Machine-learning estimates, not calculations

Task: estimate the estimated r2SCAN+rVV10 result for a film of cubic YB₁₂(111) on cubic NdHg(111).
Answer: interface separation energy 3.6 J/m2

Q: What does estimated r2SCAN+rVV10 give for a film of hexagonal Cr₂AlC(0001) on cubic Co₂FeSi(110)?
A: The interface separation energy is 5.4 J/m2.